Note: every value here is a machine-learned estimate of the named method's result; none was calculated or measured. Some random noise has been added.

The short answer is that the ML-predicted r²SCAN+rVV10 relaxed film-substrate work of separation for the Au(001)/IrO₂(100) (rutile structure) interface after the addition of Ti at a dose of 4.7e14 cm^-2 (remark: this method has passed no lab check, and failed one on pairs that react) is 2.0 J/m2.
If you need the relaxed work of separation (cost per unit area of detaching the film, with the impurity on the more favourable face) for the CuZn(110)/N-terminated TaN(0001) (tungsten carbide structure) interface after the addition of Cl at 0.46 monolayer coverage (remark: not checked against measurements), ML-predicted r2SCAN meta-GGA gives about 0.1 J/m2.
The relaxed interfacial work of separation that ML-predicted r²SCAN+rVV10 assigns to the interface between CuAu(101) and WSi₂(101) (molybdenum disilicide structure) containing 7.4 O atoms per square nanometre (remark: this method has passed no lab check, and failed one on pairs that react) is 1.2 J/m2.
[ML-predicted r²SCAN+rVV10] The relaxed interfacial work of separation for the interface between Co(0001) and VB(111) (CrB structure) containing an amount of Cl equivalent to 0.43 ML (remark: this method has passed no lab check, and failed one on pairs that react) is 0.7 J/m2.
Checked the ML-predicted r2SCAN meta-GGA relaxed work of separation (cost per unit area of detaching the film, with the impurity on the more favourable face) for TiSi₂(111) (C54 structure) coated with Al₃Sc(111), with H at a coverage of 2/3 ML at the boundary (remark: not checked against measurements) and got about 0.8 J/m2.
Note that the ML-predicted r2SCAN meta-GGA work of separation (relaxed separated slabs minus the joined interface, per unit area, with the impurity on its preferred side) for a film of Cu(001) on HfO₂(110) (polar orthorhombic hafnia structure) with 0.25 ML of P at the interface (remark: not checked against measurements) is 0.72 J/m2.
The work of separation (relaxed separated slabs minus the joined interface, per unit area, with the impurity on its preferred side) for an interface holding S at 2.7 atoms per nm² between Cu(001) and YOF(0001) (rhombohedral oxyfluoride structure) (remark: not checked against measurements), according to ML-predicted r2SCAN meta-GGA, is about 0.2 J/m2.
Turning to the Mo(110)/SiO₂(0001) (quartz structure) stack with a sheet density of 1.2e15 N atoms per cm² between the layers (remark: not checked against measurements), the ML-predicted r2SCAN meta-GGA relaxed separation energy per unit area amounts to about 0.0 J/m2.
Note on an overlayer of Al₃Sc(111) on Al-terminated Ta₂AlC(0001) (211 MAX structure) with an amount of B equivalent to 0.81 ML at the buried interface (remark: this method has passed no lab check, and failed one on pairs that react): interfacial work of separation with ML-predicted r²SCAN+rVV10 is about 2.6 J/m2.
For the In(101)/B-terminated VB₂(0001) (aluminium diboride structure) interface with a sheet density of 4.3e14 Cl atoms per cm² (remark: this method has passed no lab check, and failed one on pairs that react), ML-predicted r²SCAN+rVV10 gives the film-substrate work of separation (including relaxation, with the impurity remaining on the surface where it is more stable) as about 1.4 J/m2.
When the Fe(110)-on-BaO-terminated BaSnO₃(001) (cubic perovskite structure) interface carrying 13.8 Cl atoms per square nanometre (remark: not checked against measurements) is treated with ML-predicted r2SCAN meta-GGA, the interfacial work of separation is 0.1 J/m2.
The ML-predicted r2SCAN meta-GGA value of the interfacial work of separation (both surfaces relaxed, impurity retained by the one that binds it more strongly) for the Bi(0001)/TiSi(210) (FeB structure) interface after the addition of an amount of Mn equivalent to 1.38 ML (remark: not checked against measurements) is about 1.82 J/m2.
Q: What is the ML-predicted r2SCAN meta-GGA work of separation after relaxation for Au(001) on MoB₂(101̄4) (rhombohedral MoB₂ structure) with O at a coverage of 0.44 ML between them (remark: not checked against measurements)? A: about 0.51 J/m2.
Using ML-predicted r2SCAN meta-GGA, we find that the relaxed interfacial work of separation for a layer of Pb(111) on a substrate of B-terminated ZrB₂(0001) (aluminium diboride structure) with 12.8 B atoms per square nanometre sandwiched between them (remark: not checked against measurements) is 0.72 J/m2.
Estimated work of separation after relaxation for Sr-terminated SrSnO₃(010) (orthorhombic perovskite structure) coated with Ru(0001), with 5.1 atoms/nm² of Cr at the boundary (remark: this method failed a lab check: a work of adhesion's change between two substrates) (ML-predicted r²SCAN+rVV10): about 2.8 J/m2.
